Task: estimate the ML-HSE06 hybrid DFT result for substitutional platinum on the oxygen site in Pd2AgTi2YO10 (R3m) (remark: further charges may be stable).
Answer: acceptor ionization energy (0/-) 1.5 eV

Q: What does ML-r2SCAN+rVV10 give for melt-quenched amorphous Al–Ga–Sb–Te (36 at.% Al, 7 at.% Ga, 19 at.% Sb and 38 at.% Te) (remark: a learned potential made the glass)?
A: The energy of formation is -0.3 eV per atom.

Q: What does ML-r2SCAN meta-GGA give for amorphous Ni49Fe42B9 (remark: a learned potential made the glass)?
A: The energy of formation is 0.0 eV per atom.

Task: estimate the ML-HSE06 on a learned potential's paths result for indium vacancy migration in HgGa3In3Sb6P2 (P-1) (ion charge: 3, path: the easiest).
Answer: migration energy barrier 1.4 eV

Q: What does ML-r2SCAN+rVV10 give for the potassium(110)–C49-structured titanium disilicide (001) interface (remark: this method failed a lab check)?
A: The ideal work of separation (W_sep) is 0.9 J m-2.

Q: What does ML-r2SCAN meta-GGA give for Be13Al (C2)?
A: The rigidity modulus is 124 GPa.

Task: estimate the ML-r2SCAN with HSE06 band edges result for O-terminated diamond(001) with a Sc2Sb overlayer (remark: this method failed a lab check).
Answer: n-type Schottky barrier height 3.1 eV

Q: What does ML-r2SCAN with HSE06 band edges give for a bromine vacancy in C8H12Br2O (Pbca) (in the growth that favours it most) (remark: further charges may be stable)?
A: The defect formation energy at mid-gap is 1.5 eV.